A fitted model's guesses for known or invented materials (not calculations)

ML-PBE0 gives TbVO3 (Pnma) (remark: 4f moments left out) a total magnetic moment per atom of 0.333 μB/atom.
ML-r2SCAN+rVV10 gives VReBrCl3 (Ama2) a Poisson's ratio ν of 0.261.